# Properties predicted by machine learning for possibly hypothetical materials

compound  space group  functional  remark  result
GaN/Ta0.9Pr0.1O2.4 interface  -  ML-r2SCAN with hybrid band edges  a learned potential made the glass; this method failed a lab check; 4f levels left out  electron barrier 1.36 eV
F48FeIr7Mg8  #148  ML-DFT-r2SCAN  -  predicted band gap 0.00 eV